Cs3Sb4OCl6F7 in P1, no. 1 was studied in ML-HSE, where its optical dielectric constant equals 2.76.
cubic BaSnO3(100) with a cubic CrN(100) overlayer was studied in ML-r²SCAN+rVV10 with HSE06 band edges, where its valence band discontinuity ΔEv (positive if higher in CrN) equals 2.35 eV.
Within ML-r²SCAN with HSE06's shift, a-As8S13Sb19Se60 (remark: a learned potential made the glass; this method failed a lab check) is found to have a predicted Tauc optical gap of 1.35 eV.
CuZn(110) on an Al2SiO5(001) (andalusite type) substrate was studied in ML-r²SCAN+rVV10 (remark: this method failed a lab check), where its work of separation (WoS) equals 0.79 J m⁻².
Within ML-r²SCAN, amorphous Al12W88 alloy (remark: a learned potential made the glass) is found to have a formation energy per atom (E_form) of 0.35 eV atom⁻¹.
the InAs0.3125P0.6875/In0.5Al0.5As heterojunction, (001) orientation, at the in-plane lattice constant of AlAs0.55Sb0.45 was studied in ML-HSE06 + spin-orbit coupling (remark: this method failed a lab check), where its valence band discontinuity ΔEv (positive if higher in InAs0.3125P0.6875) equals 0.03 eV.
Within ML-r²SCAN, a ScSi contact to CdZnTe2(001) is found to have an interfacial energy of -0.03 J m⁻².
Within ML-r²SCAN, Tl2MnAs2Se5 in Cmce, no. 64 is found to have a predicted electronic band gap of 1.04 eV.
Within an ML model of a learned potential, a-Ga9Sb34Se44Te13 is found to have a mass per unit volume of 5.32 g/cc.
Copper vacancy hopping in Sr2LaCu6 in P6/mmm, no. 191 (path: the easiest) was studied in ML-r²SCAN on a learned potential's paths, where its diffusion energy barrier equals 0.60 eV.
Lithium replacing mercury (Li_Hg) in ordered K2Hg0.5Cd0.5As0.5P0.5 in R3m, no. 160 was studied in ML-r²SCAN+rVV10 with HSE06 band edges (remark: further charges may be stable), where its acceptor ionization energy (0/-) equals 0.64 eV.
Rb12V6Pb2Se2O29(0001) surface in P-3m1, no. 164 was studied in ML-r²SCAN+rVV10, where its IP equals 4.90 eV.